Approximate values from a learned model for real and hypothetical materials (not first-principles results)

We ran ML-r2SCAN on V4Pd5Sb5 (space group I-4) and found that its bulk modulus is 107 GPa.
When B5LiO10Pb2 (space group Pbcn, orthorhombic) is calculated with ML-r2SCAN, the predicted band gap is 4.05 eV.
When Fe(Zn) in Bi6O15P2Zn (space group C2, monoclinic) is calculated with ML-HSE06 (remark: further charges may be stable), the acceptor ionization energy (0/-) is 3.67 eV.
When manganese titanium sulfide (MnTi2S4) (space group C2/m, monoclinic) is calculated with ML-r2SCAN, from the Fermi surface, the ⟨ħω_p⟩ is 1.83 eV.
When the (11-1) face of strontium palladium silicide (Sr3PdSi2) (space group P2_1/c, monoclinic) is calculated with ML-r2SCAN, the specific surface energy is 0.65 J m-2.
When the (01-1) face of copper(II) tantalate (space group P-1, triclinic) (from the bulk band edges) is calculated with ML-r2SCAN, the ionization energy is 7.21 eV.
When the (130) face of Gd4Mg4Rb4S9Te3 (space group Cmcm, orthorhombic) is calculated with ML-RPBE, the ΔE_N (RPBE) is 1.36 eV.
When the (10-12) face of scandium titanium manganese phosphide (Sc2Ti3MnP3) (space group P6_3/mcm, hexagonal) is calculated with ML-PBEsol, the specific surface energy is 1.84 J m-2.
When glassy Ca0.56Al0.31Si0.13O1.285 is calculated with ML-r2SCAN (remark: a learned potential made the glass), the static dielectric constant is 10.6.
We ran ML-r2SCAN on Sc3SbO7 (space group Pnnm) and found that its valence-band hole effective mass is 1.91 m_e.
When K6Ir2O9 (space group Pmmn) is calculated with ML-r2SCAN, the shear modulus of elasticity is 16.1 GPa.
We ran ML-r2SCAN+rVV10 with HSE06 band edges on RbNdO2(10-14)/Na2PtO2(001) (remark: 4f levels left out) and found that its barrier height for holes going from RbNdO2 to Na2PtO2 is -1.25 eV.
We ran ML-HSE06 with spin–orbit coupling on an In0.3125Ga0.6875As0.375Sb0.625/Al0.875Ga0.125As0.1875Sb0.8125 heterostructure (substrate: GaSb(001)) (remark: this method failed a lab check) and found that its barrier height for holes going from In0.3125Ga0.6875As0.375Sb0.625 to Al0.875Ga0.125As0.1875Sb0.8125 is 0.31 eV.
We ran ML-r2SCAN+rVV10 on paired Bi-on-S and S-on-Bi antisites in bismuth sulfide (space group R-3m, rhombohedral) (charge: 0) and found that its defect formation energy E_form of a closely spaced antisite pair is 2.80 eV.
We ran ML-r2SCAN+rVV10 on the Pd(001)/Ti-terminated Ti3SiC2(0001) interface (remark: this method failed a lab check) and found that its work of interfacial separation per unit area is 5.77 J m-2.
When AlF2FeO2 (space group Pmm2, orthorhombic) is calculated with ML-r2SCAN+U+rVV10, the bulk modulus is 136 GPa.